Approximate values from a learned model for real and hypothetical materials

In0.8125Ga0.1875As/Zn0.3125Cd0.375Mg0.3125S0.6875Se0.3125, strained to InP (001) was studied in ML-HSE06 with spin–orbit coupling (remark: this method failed a lab check), where its valence-band offset (In0.8125Ga0.1875As minus Zn0.3125Cd0.375Mg0.3125S0.6875Se0.3125) equals 1.42 eV.
Al0.75Ga0.25P/Hg0.1875Zn0.8125S on GaP(001) was studied in ML-HSE06 with spin–orbit coupling (remark: this method failed a lab check), where its valence-band offset (Al0.75Ga0.25P minus Hg0.1875Zn0.8125S) equals 0.43 eV.
Within ML-HSE06 with spin–orbit coupling, InAs/In0.625Ga0.375As, strained to InP (110) (remark: this method failed a lab check) is found to have a valence-band offset (InAs minus In0.625Ga0.375As) of 0.15 eV.
Within ML-HSE06 with spin–orbit coupling, AlAs0.3125Sb0.6875/Al0.125Ga0.875As0.1875Sb0.8125, strained to InP (001) (remark: this method failed a lab check) is found to have a valence-band offset (AlAs0.3125Sb0.6875 minus Al0.125Ga0.875As0.1875Sb0.8125) of -0.50 eV.
Si0.90625Sn0.09375/Si0.875Sn0.125, strained to Si (001) was studied in ML-HSE06 with spin–orbit coupling (remark: this method failed a lab check), where its valence-band offset (Si0.90625Sn0.09375 minus Si0.875Sn0.125) equals -0.11 eV.
AlAs/MgSe on InP(001) was studied in ML-HSE06 with spin–orbit coupling (remark: this method failed a lab check), where its valence-band offset (AlAs minus MgSe) equals 1.61 eV.
Within ML-HSE06 with spin–orbit coupling, In0.6875Al0.3125As0.75Sb0.25/AlSb, strained to GaSb (001) (remark: this method failed a lab check) is found to have a valence-band offset (In0.6875Al0.3125As0.75Sb0.25 minus AlSb) of -0.10 eV.
AlSb/AlAs0.5Sb0.5, strained to AlP0.125Sb0.875 (001) was studied in ML-HSE06 with spin–orbit coupling (remark: this method failed a lab check), where its valence-band offset (AlSb minus AlAs0.5Sb0.5) equals 0.25 eV.